Machine-learning estimates, not calculations

With surrogate r2SCAN+rVV10, we obtain for the Fm-3m Al (100)/Cmc2$_1$ Rb$_2$Se$_3$ (010) interface (remark: this method failed a lab check: work of separation) a work of separation of 0.42 J/m².
With surrogate r2SCAN+rVV10, we obtain for the I4/mmm Gd$_2$BiO$_2$ (103)/R32 Ni$_3$S$_2$ (01-12) interface a work of separation of 1.74 J/m².
With surrogate r2SCAN+rVV10, we obtain for the R-3m PtTe (0001)/P-6m2 NbN (10-12) interface a work of separation of 2.12 J/m².
Calculations on the Cmcm LaRh (001)/P6/mmm LaCu$_2$ (0001) interface with surrogate r2SCAN+rVV10 yield a work of separation of 2.54 J/m².
Calculations on the Fm-3m Ac (100)/Fm-3m LuS (100) interface with surrogate r2SCAN+rVV10 yield a work of separation of 1.1 J/m².
Calculations on the P6/mmm YCu$_5$ (0001)/R-3m Y$_2$C (0001) interface with surrogate r2SCAN+rVV10 yield a work of separation of 2.86 J/m².
With surrogate r2SCAN+rVV10, we obtain for the Pm-3m YPt$_3$ (110)/P2$_1$/c MoO$_2$ (100) interface a work of separation of 2.1 J/m².
With surrogate r2SCAN+rVV10, we obtain for the Pm-3m SmRh (110)/F-43m ZnTe (110) interface (remark: this method failed a lab check: work of separation) a work of separation of 1.52 J/m².
With surrogate r2SCAN+rVV10, we obtain for the Pm-3m TbZn (100)/C2/m As$_2$Te$_3$ (201) interface (remark: this method failed a lab check: work of separation) a work of separation of 2.75 J/m².
With surrogate r2SCAN+rVV10, we obtain for the Fm-3m Li$_2$S (110)/Fm-3m NaI (110) interface a work of separation of 0.29 J/m².
With surrogate r2SCAN+rVV10, we obtain for the Pm-3m TiRu (100)/R3m ZrCl$_2$ (0001) interface (remark: this method failed a lab check: work of separation) a work of separation of 0.65 J/m².
Calculations on the Pnma SnS (100)/R-3m Ca$_2$AsI (0001) interface with surrogate r2SCAN+rVV10 yield a work of separation of 0.21 J/m².
Calculations on the I4/mmm Pt$_2$Si (100)/Fm-3m PtIn$_2$ (111) interface with surrogate r2SCAN+rVV10 yield a work of separation of 2.1 J/m².
With surrogate r2SCAN+rVV10, we obtain for the I4$_1$md NbAs (001)/Pm-3m TiRe (110) interface a work of separation of 4.9 J/m².
Calculations on the I4$_1$/amd Mo$_2$N (001)/Pa-3 PdAs$_2$ (100) interface with surrogate r2SCAN+rVV10 yield a work of separation of 2.69 J/m².
With surrogate r2SCAN+rVV10, we obtain for the P6$_3$/mmc CuS (0001)/C2/m TaSb$_2$ (10-1) interface a work of separation of 1.12 J/m².
With surrogate r2SCAN+rVV10, we obtain for the Pm-3m ScAl$_3$ (110)/Fm-3m ThSe (100) interface a work of separation of 1.47 J/m².
Calculations on the Fm-3m Pd (100)/I4/mmm NbGa$_3$ (101) interface with surrogate r2SCAN+rVV10 yield a work of separation of 3.93 J/m².
With surrogate r2SCAN+rVV10, we obtain for the Pm-3m Ti$_3$InN (100)/C2/m CuAl (001) interface a work of separation of 2.94 J/m².
With surrogate r2SCAN+rVV10, we obtain for Fm-3m ThP(100) on Fd-3m LaPt2(100) a work of separation of 2.15 J/m².
With surrogate r2SCAN+rVV10, we obtain for the W (110)/NaTaO$_3$ (010) (orthorhombic perovskite structure) interface (remark: this method failed a lab check: a work of adhesion's change between two substrates) a work of separation of 0.9 J/m².
With surrogate r2SCAN+rVV10, we obtain for Pm-3m HoRh(100) on I4/mcm W5Si3(110) a work of separation of 4.58 J/m².
Calculations on the I4$_1$md NbAs (101)/Fm-3m Au (110) interface with surrogate r2SCAN+rVV10 yield a work of separation of 2.51 J/m².
Calculations on the Pnma GeSe (100)/P4$_2$/mnm ZnSb$_2$O$_6$ (100) interface with surrogate r2SCAN+rVV10 yield a work of separation of 0.48 J/m².